# Estimates from a network trained on simulations for materials that may not exist (not calculations)

a-HfSiO4–crystalline Al3Mo interface, with 2 interfacial O atoms per nm² | ML-r²SCAN (remark: a learned potential made the glass; this method failed a lab check) | gate electrode EWF: 4.10 eV
a-Al2O3–crystalline PtNb interface, with 4.5 interfacial O atoms per nm² | ML-r²SCAN (remark: a learned potential made the glass; this method failed a lab check) | gate electrode EWF: 4.81 eV
a-ZrO2–AuPt interface | ML-r²SCAN (remark: a learned potential made the glass; this method failed a lab check) | gate electrode EWF: 5.02 eV
Tl3Hf on amorphous Al2O3 | ML-r²SCAN (remark: a learned potential made the glass; this method failed a lab check) | gate electrode EWF: 3.78 eV
Fe3Zr on amorphous Al2O3 | ML-r²SCAN (remark: a learned potential made the glass; this method failed a lab check) | gate electrode EWF: 3.86 eV
NiCa on amorphous HfSiO4 | ML-r²SCAN (remark: a learned potential made the glass; this method failed a lab check) | gate electrode EWF: 3.70 eV
a-SiO2–Zn3La interface | ML-r²SCAN (remark: a learned potential made the glass; this method failed a lab check) | gate electrode EWF: 3.31 eV
Ni3La on amorphous ZrO2 with 7 O/nm² between them | ML-r²SCAN (remark: a learned potential made the glass; this method failed a lab check) | gate electrode EWF: 3.89 eV
a-HfO2–Ta3Mn interface, with 4.5 interfacial O atoms per nm² | ML-r²SCAN (remark: a learned potential made the glass; this method failed a lab check) | gate electrode EWF: 3.98 eV
a-HfO2–crystalline IrZrC2 interface | ML-r²SCAN (remark: a learned potential made the glass; this method failed a lab check) | gate electrode EWF: 4.33 eV
crystalline Mo3HfN4 on amorphous HfSiO4 | ML-r²SCAN (remark: a learned potential made the glass; this method failed a lab check) | gate electrode EWF: 3.96 eV
Pt3Ba on amorphous Al2O3 | ML-r²SCAN (remark: a learned potential made the glass; this method failed a lab check) | gate electrode EWF: 3.65 eV
a-Al2O3–Ta3W interface | ML-r²SCAN (remark: a learned potential made the glass; this method failed a lab check) | gate electrode EWF: 3.89 eV
a-ZrO2–AlTa interface | ML-r²SCAN (remark: a learned potential made the glass; this method failed a lab check) | gate electrode EWF: 3.73 eV
a-Al2O3–crystalline Ti3HfN4 interface | ML-r²SCAN (remark: a learned potential made the glass; this method failed a lab check) | gate electrode EWF: 3.27 eV
a-Al2O3–Ir3La interface | ML-r²SCAN (remark: a learned potential made the glass; this method failed a lab check) | gate electrode EWF: 3.73 eV